Au3Cu/Si (111) interface, with interfacial Li by ML-r2SCAN with HSE06 band edges (remark: this method failed a lab check) => electron barrier 0.6 eV
NbSn2/3C-SiC (110) interface by ML-r2SCAN with HSE06 band edges (remark: this method failed a lab check) => electron barrier 0.5 eV
NbNi3/Si (100) interface, with interfacial Sn by ML-r2SCAN with HSE06 band edges (remark: this method failed a lab check) => electron barrier 0.5 eV
ZrIr3/Si (100) interface, with interfacial N by ML-r2SCAN with HSE06 band edges (remark: this method failed a lab check) => electron barrier 0.5 eV